Estimates, from a fitted model

Each compound, then its ML-estimated band gap [eV]
Gd1.95Bi0.05S2O: 2.82
Co0.24Pd0.76Cl2 (R-3m): 2.08
Ge0.01Te0.99Pb0.95S0.05: 0.32
HgMo6Te4Zn8O17: 1.61
RbSb3S5: 1.89
Ti2P4Ir3S20: 1.44
SrV2SO8: 2.15
Cs2SnBr5.48Cl0.52 (Fm-3m, no. 225): 2.99
Bi5Cs4Se17Si2: 1.19
copper gallium indium telluride (CuGa0.2In0.8Te2): 1.05
Zn0.85S0.9Ga0.1As0.15: 2.62
potassium lithium lead sulfide (K3LiPb3S8): 1.74
Rb3Na6CdAs3S10: 2.63
Cs3Sb0.19Bi1.81Cl9: 3.04
Te0.2Br0.8: 2.41
Sr2B2SO8: 7.28
Al0.13In0.87P: 1.68
Rb4Cd3PbBr12: 3.19
KCdCClO3: 4.93
KGeClO: 3.53
GaAs0.82Sb0.18: 0.98
CaGa4Ge4O15: 4.94
Zn2WSeO7: 4.37
ZnV2H2O6 (R-3, no. 148): 2.22
Rb2CdSnSe3S: 2.36
Zn0.38Hg0.62Se: 0.63
rubidium aluminum indium antimonide (Rb6Al0.97In0.03Sb3): 0.89
Ag3SeBr: 0.83
K6Cr4C4O23: 2.38
Mg0.2Mn0.8GeN2: 2.80
Ge2Bi2Te4S: 0.44
Dy3CuGeS0.03Se6.97: 1.83